Estimated by a model fitted to DFT

Formula  Method  Remark  Work of separation [J/m^2]
P63/m Nb3Te4(10-10) on Pm-3m TiIr3(100)  ML-estimated r2SCAN+rVV10  -  2.5
Fe3Al (110) grown on Pt3Si (10-1)  ML-estimated r2SCAN+rVV10  -  4
Ti3InN (110) grown on W5Si3 (110)  ML-estimated r2SCAN+rVV10  -  4.4
R-3 Mo3Te4(01-12) on Fm-3m Ni(100)  ML-estimated r2SCAN+rVV10  -  1.4
TiC (100) grown on BPO4 (100)  ML-estimated r2SCAN+rVV10  this method failed a lab check: work of separation  0.4
Ti2InN (0001) grown on ZnTiO3 (0001)  ML-estimated r2SCAN+rVV10  this method failed a lab check: work of separation  3.1
Fe2B (001) grown on CdP2 (010)  ML-estimated r2SCAN+rVV10  this method failed a lab check: work of separation  2.6
RuAl (111) grown on SnO2 (100)  ML-estimated r2SCAN+rVV10  this method failed a lab check: work of separation  2.2
TaB2 (10-12) grown on YbSi2 (11-20)  ML-estimated r2SCAN+rVV10  -  2.8
Au (111) grown on FeB (110)  ML-estimated r2SCAN+rVV10  -  2.3
Sc3InN (100) grown on Nb2Se3 (10-1)  ML-estimated r2SCAN+rVV10  -  1.7
Pt (111) grown on ScPt3 (100)  ML-estimated r2SCAN+rVV10  -  4.5
Fm-3m Au(111) on P4/mbm Nb3Si2(100)  ML-estimated r2SCAN+rVV10  -  3.2
P63/mcm Hf5Ge3(10-10) on Fm-3m Ac(100)  ML-estimated r2SCAN+rVV10  -  2.4
TmAu (111) grown on Ti (0001)  ML-estimated r2SCAN+rVV10  -  3
P42/mnm MoO2(100) on P42/mnm NiF2(110)  ML-estimated r2SCAN+rVV10  this method failed a lab check: work of separation  1.2